Surrogate-model predictions

With ML-predicted r2SCAN+rVV10, we obtain for CaMg2Sb2(0001) (P-3m1) covered by molybdenum disulfide (0001) (P63/mmc) a work of separation of 0.43 J/m².
With ML-predicted r2SCAN+rVV10, we obtain for platinum ditelluride (0001) (P-3m1) covered by MgCu2(100) (Fd-3m) a work of separation of 1.29 J/m².
Calculations on LaRh2(110) (Fd-3m) covered by niobium diboride (10-11) (P6/mmm) with ML-predicted r2SCAN+rVV10 yield a work of separation of 3.48 J/m².
With ML-predicted r2SCAN+rVV10, we obtain for sodium hydride (100) (Fm-3m) covered by neodymium monotelluride (100) (Fm-3m) (remark: this method failed a lab check: work of separation) a work of separation of 0.39 J/m².
Calculations on Pna21 CdP2(100) on R-3 Ba2BiSbO6(11-20) with ML-predicted r2SCAN+rVV10 yield a work of separation of 0.77 J/m².
With ML-predicted r2SCAN+rVV10, we obtain for Cmcm YGe(010) on Fm-3m TiN(100) a work of separation of 1.39 J/m².
With ML-predicted r2SCAN+rVV10, we obtain for tantalum hemicarbide (0001) (P-3m1) covered by TiTc(100) (Pm-3m) a work of separation of 5.6 J/m².
Calculations on Ba3As2O8(0001) (R-3m) covered by tin tungstate (010) (Pnna) with ML-predicted r2SCAN+rVV10 yield a work of separation of 0.53 J/m².
With ML-predicted r2SCAN+rVV10, we obtain for tungsten trioxide (001) (P4/nmm) covered by manganese selenide (100) (Fm-3m) a work of separation of 0.64 J/m².
With ML-predicted r2SCAN+rVV10, we obtain for LaRh(111) (Cmcm) covered by TbMg(100) (Pm-3m) a work of separation of 1.86 J/m².
With ML-predicted r2SCAN+rVV10, we obtain for carbon(111) (Fd-3m) covered by thorium(IV) nitride (0001) (R-3m) a work of separation of 3.32 J/m².
With ML-predicted r2SCAN+rVV10, we obtain for Pnma Cs2S(001) on Pnma CaTiO3(010) a work of separation of 0.6 J/m².
Calculations on VIr3(110) (Pm-3m) covered by LaPd3(100) (Pm-3m) with ML-predicted r2SCAN+rVV10 yield a work of separation of 4.19 J/m².
Calculations on platinum(111) (Fm-3m) covered by lead(111) (Fm-3m) with ML-predicted r2SCAN+rVV10 yield a work of separation of 2.95 J/m².
Calculations on calcium(001) on niobium carbide (110) with ML-predicted r2SCAN+rVV10 (remark: this method has passed no lab check, and failed one on pairs that react) yield a work of separation of 2.83 J/m².
Calculations on zinc selenide (111)B (F-43m) covered by tungsten(110) (Im-3m) with ML-predicted r2SCAN+rVV10 (remark: this method failed a lab check: work of separation) yield a work of separation of 2.2 J/m².
With ML-predicted r2SCAN+rVV10, we obtain for copper indium sulfide (110) (I-42d) covered by palladium(110) (Fm-3m) (remark: this method failed a lab check: work of separation) a work of separation of 2.27 J/m².
With ML-predicted r2SCAN+rVV10, we obtain for tantalum(111) (Im-3m) covered by ZrRu(110) (Pm-3m) a work of separation of 3.98 J/m².
Calculations on TiNb3O6(10-11) (R-3) covered by Si3Ge(112) (P-4m2) [diamond structure (110)] with ML-predicted r2SCAN+rVV10 yield a work of separation of 1.77 J/m².
With ML-predicted r2SCAN+rVV10, we obtain for lead iodide (0001) (P63mc) covered by zirconium diboride (0001) (P6/mmm) (remark: this method failed a lab check: work of separation) a work of separation of 1.17 J/m².
Calculations on dizirconium silicide (101) (I4/mcm) covered by TiGa3(112) (I4/mmm) with ML-predicted r2SCAN+rVV10 yield a work of separation of 3.17 J/m².
With ML-predicted r2SCAN+rVV10, we obtain for YbIn(110) (Pm-3m) covered by LaPd3(100) (Pm-3m) a work of separation of 3.3 J/m².
With ML-predicted r2SCAN+rVV10, we obtain for CuAu3(100) (Pm-3m) covered by tantalum iridium telluride (001) (Pmn21) a work of separation of 1.15 J/m².
With ML-predicted r2SCAN+rVV10, we obtain for boron nitride (111)A (F-43m) covered by SrCaSi(100) (Pnma) a work of separation of 1.83 J/m².